Formula & Space group & Case & Theory & Result \\
\hline
Ag$_2$Al$_2$GeS$_6$ & C2/m & at 300 K & ML-r2SCAN & isotopically pure lattice thermal conductivity 3.6 W/(m K) \\
Mg$_4$Cd$_2$Ga$_6$Se$_{15}$ & P1 & - & ML-r²SCAN+rVV10 & mean lattice thermal conductivity with one isotope of each element at 300 K by the Boltzmann equation in r2SCAN 3.7 W/(m K) \\
AgAlAs4S8 & F-43m & at 300 K & ML-r2SCAN & isotopically pure lattice thermal conductivity 1.14 W/(m K) \\
WAu2KSe3S & P1 & at 300 K & ML-r²SCAN+rVV10 & isotopically pure lattice thermal conductivity 0.55 W/(m K) \\
Cu2P2O7 & C2/c & at 300 K & ML-r2SCAN & isotopically pure lattice thermal conductivity 2.50 W/(m K) \\
HfF4 & P21/c & at 300 K & ML-r2SCAN & isotopically pure lattice thermal conductivity 4.2 W/(m K) \\
SrBi$_9$ZrO$_{15}$(BO$_3$) & P$\bar{1}$ & - & ML-r2SCAN & mean lattice thermal conductivity with one isotope of each element at 300 K by the Boltzmann equation in r2SCAN 0.91 W/(m K) \\
La$_2$(CN$_2$)$_3$ & C2/m & - & ML-r2SCAN & mean lattice thermal conductivity with one isotope of each element at 300 K by the Boltzmann equation in r2SCAN 5.6 W/(m K) \\
Na3Ca3AlP4 & P63mc & at 300 K & ML-r2SCAN & isotopically pure lattice thermal conductivity 1.68 W/(m K) \\
Li$_3$Zn$_2$Hg$_4$B$_3$S$_{12}$ & Cc & temperature: 300 & ML-r2SCAN & mean lattice thermal conductivity with one isotope of each element at 300 K by the Boltzmann equation in r2SCAN 0.72 W/(m K) \\
Cs3CeF7 & Cm & at 300 K & ML-r2SCAN & isotopically pure lattice thermal conductivity 0.64 W/(m K) \\
TiTl$_4$B$_2$SO$_6$ & P2$_1$/m & at 300 K & ML-r2SCAN & isotopically pure lattice thermal conductivity 0.57 W/(m K) \\